Surrogate-model predictions

[ML-estimated r2SCAN+rVV10] MgCu2-type ScNi2(111)/tetragonal FeNi(001): W_sep = 4.43 J/m²
[ML-estimated r2SCAN+rVV10] Im-3m Na(110) on Immm Li2PdO2(001) (remark: this method failed a lab check: work of separation): W_sep = 0.78 J/m²